Surrogate-model predictions for real and hypothetical materials (not calculations).

ML-r²SCAN+rVV10 predicts that Pb2PdMoO6 in P21/m has a hole effective mass along the c axis of 1.61 m_e.

ML-r²SCAN+rVV10 gives C6H8F2N4 in C2/c, No. 15 a hole effective mass along the c axis of 3.2 m_e.

ML-r2SCAN gives gallium phosphite in P63/m, No. 176 a hole effective mass along the c axis of 6.8 m_e.

ML-r2SCAN predicts that CuF6Li2Mg in R3, No. 146 has a hole effective mass along the c axis of 22.3 m_e.

ML-r2SCAN gives Ac6Li3O32P3Sb6 in C2/c, No. 15 a hole effective mass along the c axis of 6.6 m_e.

ML-r²SCAN+rVV10 predicts that PoRb2S4Ti in Fddd, No. 70 has a hole effective mass along the c axis of 4.6 m_e.

ML-r²SCAN+rVV10 predicts that AuInS2 in Cmme has a hole effective mass along the c axis of 0.48 m_e.

ML-r²SCAN+U predicts that O9Pb3Ti2Zr in Pmm2, No. 25 has a hole effective mass along the c axis of 0.91 m_e.

ML-r2SCAN predicts that Cr2FeO3Se in Imm2, No. 44 has a hole effective mass along the c axis of 6.8 m_e.

ML-r2SCAN predicts that holmium(III) telluride in R-3c, No. 167 has a hole effective mass along the c axis of 0.42 m_e.

ML-r²SCAN+rVV10 gives C10H8Br2MgN2 in Pban, No. 50 a hole effective mass along the c axis of 1.62 m_e.

ML-r2SCAN gives CaIrO6Sr3 in R-3c, No. 167 a hole effective mass along the c axis of 2.36 m_e.

ML-r²SCAN+U+rVV10 predicts that RhBr2Cl in Cmcm has a hole effective mass along the c axis of 1.88 m_e.

ML-r2SCAN gives Zn2BiSbO6 in P4/mbm a hole effective mass along the c axis of 2.62 m_e.

ML-r²SCAN+U+rVV10 gives Pb3PdO8 in R-3m a hole effective mass along the c axis of 4.2 m_e.

ML-r2SCAN gives BaBrClF2Sr in P4mm, No. 99 a hole effective mass along the c axis of 7.2 m_e.